Estimated by a model fitted to DFT

{"compound": "Nb2C (100) on a BaTe (100) substrate", "method": "ML-predicted r2SCAN+rVV10", "remark": "this method failed a lab check: work of separation", "work of separation (WoS) [J m⁻²]": 1.58}
{"compound": "Fe (110) on a WSi2 (110) substrate", "method": "ML-predicted r2SCAN+rVV10", "work of separation (WoS) [J m⁻²]": 4.74}